Surrogate-model predictions

According to estimated HSE06, a pair made of F in an interstitial position and a W dopant on a Ga site (F_i–W_Ga) in GaN (remark: shallow levels aren't counted) has a trap level E_t − E_v (+1/0) of 2.34 eV.
At the ML-estimated HSE06 level, Pd on Si's site next to interstitial Co in diamond cubic Si [Fd-3m] (remark: shallow levels aren't counted) shows a trap level E_t − E_v (0/-1) of 0.89 eV.
According to ML-estimated HSE06, Pd on Ge's site next to S on Ge's site in diamond-cubic Ge [Fd-3m] (remark: shallow levels aren't counted) has a trap level E_t − E_v (0/-1) of 0.72 eV.
At the ML-estimated HSE06 level, diffusion of the Ni_Ca-v_Ca complex in fluorite-type CaF2 (q=-2) shows a migration barrier of 1.82 eV.
According to surrogate HSE06, Ag on W's site next to Ta on W's site in 2H-WS2 [P63/mmc] has a pairing energy for Ag_W[0] + Ta_W[-1] → (Ag_W–Ta_W)[-1] (isolated defects minus complex) of 0.16 eV.
According to ML-predicted HSE06, a pair made of a Sn dopant on a Ga site and a La dopant on a Ga site (SnGa–LaGa) in GaAs has a pairing energy for Fermi level at the valence band maximum (isolated defects minus complex) of -0.01 eV.
At the surrogate r2SCAN level, diffusion of interstitial vanadium in bixbyite Y2O3 (q=+1) shows a migration barrier of 1.79 eV.
According to ML-HSE06, a pair made of H in an interstitial position and a Be dopant on a Si site (H_i–Be_Si) in alpha-quartz SiO2 [No. 154] (remark: shallow levels aren't counted) has a trap level E_t − E_v (+1/0) of 0.83 eV.
At the ML-estimated HSE06 level, a pair made of a Ti dopant on a Zn site and a Cl dopant on a Se site (TiZn–ClSe) in ZnSe (remark: shallow levels aren't counted) shows a trap level E_t − E_v (+3/+2) of 0.35 eV.
At the surrogate HSE06 level, a pair made of a missing O atom and a Be dopant on a Ga site (VO–BeGa) in InGaZnO4 [No. 10] (alloy in an ordered configuration) shows a pairing energy for Fermi level in the middle of the gap (isolated defects minus complex) of 1.43 eV.
At the ML-estimated HSE06 level, As on Si's site next to interstitial Si in 4H-SiC [P63mc] shows a pairing energy for As_Si[+1] + Si_i[-2] → (As_Si–Si_i)[-1] (isolated defects minus complex) of 1.33 eV.
According to estimated HSE06, a pair made of a Se dopant on an O site and a Li dopant on a Mg site (SeO–LiMg) in MgO has a pairing energy for Li_Mg[-1] + Se_O[+1] → (Li_Mg–Se_O)[0] (isolated defects minus complex) of 1.14 eV.
According to ML-estimated HSE06, a pair made of a Sr dopant on a Hf site and a Ba dopant on a Hf site (SrHf–BaHf) in m-HfO2 has a pairing energy for Fermi level in the middle of the gap (isolated defects minus complex) of -0.38 eV.
At the ML-estimated HSE06 level, diffusion of interstitial La in diamond-cubic C (q=+1) shows a migration barrier of 3.2 eV.
According to surrogate HSE06, a pair made of a missing W atom and a Mn dopant on a W site (VW–MnW) in 2H-WSe2 (remark: shallow levels aren't counted) has a trap level E_t − E_v (0/-1) of 0.43 eV.
At the surrogate HSE06 level, a pair made of the O self-interstitial and Li in an interstitial position (O_i–Li_i) in c-In2O3 shows a pairing energy for neutral defects (isolated defects minus complex) of 0.45 eV.